Surrogate-model predictions for known or invented materials (not calculations):

When BaYFe4O7 [P1] is calculated with ML-HSE, the optical dielectric constant is 4.5.
We ran ML-r2SCAN+rVV10 with HSE06 band edges on Ti(0001) deposited on SrO-terminated SrTiO3(001) and found that its electron injection barrier is 0.0 eV.
When the (001) surface of Hf3V2In2 [I4/mmm] is calculated with ML-r²SCAN, the WF is 3.8 eV.
We ran ML-r²SCAN on BaSrY2S5 [C2/m] and found that its estimated VBM–CBM gap is 2.0 eV.
When the crystalline MoTiN2–amorphous HfSiO4 interface is calculated with ML-r²SCAN (remark: a learned potential made the glass; this method failed a lab check), the effective work function (EWF) is 4.0 eV.
We ran ML-r²SCAN on La14CoSn3Au3 [P-1] and found that its estimated VBM–CBM gap is 0.0 eV.
When crystalline Zr3HfN4 on amorphous Al2O3 is calculated with ML-r²SCAN (remark: a learned potential made the glass; this method failed a lab check), the effective work function (EWF) is 4.0 eV.
When double-layer CdCr4Br2H4Cl2 is calculated with ML-r2SCAN+rVV10 (remark: this method failed a lab check), the work of separation is 0.27 J m⁻².
We ran ML-r²SCAN on CaAl (0 1 0) [Cmcm] and found that its WF is 2.6 eV.
When CoO3 [Pm-3m] is calculated with ML-r²SCAN, the bulk elastic modulus is 186 GPa.
We ran ML-r2SCAN+rVV10 on C18H12Br2O2 [P422] and found that its estimated VBM–CBM gap is 2.8 eV.
We ran ML-r2SCAN+D3 on amorphous S0.5Ge0.27Si0.23 (remark: a learned potential made the glass) and found that its formation energy per atom (ΔEf) is -0.3 eV/atom.
When Ca6Zn2O [P21/c] is calculated with ML-r²SCAN, the elastic shear modulus is 14 GPa.
We ran ML-r2SCAN+rVV10 on amorphous Ge0.32Te0.3Se0.22Sb0.16 (remark: a learned potential made the glass) and found that its density is 5.4 g/cm3.
When La3AcSi4O13 [P-1] is calculated with ML-r2SCAN, quasi-harmonic to first order, the r2SCAN-calculated average linear thermal expansivity at T = 300 K is 7 ppm/K.
We ran ML-r2SCAN with HSE06's shift on amorphous Si71B26Zr3 oxynitride with 33% N (remark: a learned potential made the glass; this method failed a lab check) and found that its estimated optical gap E_opt from Tauc extrapolation is 4.7 eV.
We ran ML-r²SCAN on Mo and Au on each other's sites in Mo3Au2Zr [P4132] (charge: 0) and found that its total energy change on exchanging the positions of two nearby atoms is 1.0 eV.
When K6Be6Al2Pb5F34 [R-3m] is calculated with ML-r²SCAN, the low-frequency dielectric constant is 13.
We ran ML-r2SCAN+rVV10 on Dy4ZnSb5 [I4/m] (remark: 4f levels left out) and found that its estimated VBM–CBM gap is 0.0 eV.
When amorphous Ge32Sb7Te61 is calculated with ML-HSE (remark: a learned potential made the glass), the estimated band gap excluding tail states is 1.2 eV.
When Sb(BF4)F4 [P21/c] is calculated with ML-r2SCAN+rVV10, the formation enthalpy is -2.7 eV/atom.
When Tl(0001) deposited on LaAlO3(11−20) is calculated with ML-r2SCAN+rVV10 with HSE06 band edges, the electron injection barrier is 1.3 eV.
When Ba3Sr2Ca [Cmmm] is calculated with ML-r²SCAN, the free-carrier plasma frequency is 1.7 eV.
We ran ML-DD-r2SCANH with spin-orbit coupling on CuAu2NbSe4 [P-42m] and found that its estimated VBM–CBM gap is 1.6 eV.